Surrogate-model predictions

crystal  space group  case  method  remark  result
4H-SiC  -  substitutional chlorine on the silicon sublattice paired with interstitial iron  ML-HSE06  shallow levels aren't counted  location of ε(+3/+2) above the valence band edge 0.6 eV
baddeleyite-type HfO2  -  first-neighbour pair formed by an interstitial Hf atom and an extra Mn atom between lattice sites  ML-predicted HSE06  -  binding energy with the Fermi level at the conduction band's bottom 0.82 eV
β-Ga2O3  -  single C atom replacing O next to substitutional N on the O site  ML-predicted HSE06  -  binding energy (positive if they attract) (Fermi level at the conduction band's bottom) 0.42 eV
cubic Sc2O3  Ia-3  fluorine on the oxygen site paired with a K_i interstitial  surrogate HSE06  -  pair binding energy at total charge +2 -0.17 eV
InGaZnO4  P2/m  1NN complex of one Sb atom in place of a host Ga atom with Mg occupying one Zn site, an ordered alloy  ML-HSE06  -  complex binding energy for total charge +2 0.01 eV
cubic CdTe  -  N on Te's site next to interstitial Fe  surrogate HSE06  -  binding energy of the complex formed via N_Te(-1) + Fe_i(+1) → N_Te–Fe_i(0) 0.61 eV
beta-Si3N4  P63/m  interstitial O atom next to the Lu-on-Si substitution  ML-predicted HSE06  -  stabilization energy of the pair in Lu_Si(-1) + O_i(0) → Lu_Si–O_i(-1) 0.98 eV
monoclinic ZrO2  -  Al interstitial in charge state +1  ML-estimated HSE06  -  energy barrier for diffusion (excluding formation) 2.41 eV
α-quartz SiO2  P3221  Si monovacancy with B occupying one Si site as its nearest neighbour  estimated HSE06  -  binding energy (positive if they attract) (B_Si(-1) + v_Si(-2) → B_Si–v_Si(-3)) -0.6 eV
bulk 2H-MoS2  -  substitutional Sn on the Mo sublattice next to a missing S atom  ML-HSE06  -  binding energy (positive if they attract) (Sn_Mo(-1) + v_S(0) → Sn_Mo–v_S(-1)) 0.86 eV
wurtzite AlN  P63mc  first-neighbour pair formed by one C atom in place of a host N atom and the N interstitial  ML-HSE06  shallow levels aren't counted  -2/-4 thermodynamic level (from VBM) 5.53 eV
rutile GeO2  P42/mnm  Mg on Ge's site next to Sb on Ge's site  ML-HSE06  -  binding energy (positive if they attract) (Mg_Ge(-2) + Sb_Ge(+1) → Mg_Ge–Sb_Ge(-1)) 0.93 eV
YF3  Pnma  Bi interstitial carrying total charge -1, orthorhombic  ML-predicted HSE06  -  migration barrier 0.75 eV
zinc-blende GaAs  -  1NN complex of a single Mo atom replacing Ga with the O-on-As substitution  ML-predicted HSE06  shallow levels aren't counted  +2/+1 level, VBM-referenced 0.31 eV
zircon-type HfSiO4  -  single Sb atom replacing Hf and substitutional La on the Hf site side by side  estimated HSE06  -  binding energy (positive if they attract) (La_Hf(0) + Sb_Hf(+1) → La_Hf–Sb_Hf(+1)) 0.15 eV
α-SnO  P4/nmm  first-neighbour pair formed by Li substituting for Sn and In at a site normally held by Sn  ML-predicted HSE06  shallow levels aren't counted  thermodynamic charge transition level (0/-1) from the valence band 0.13 eV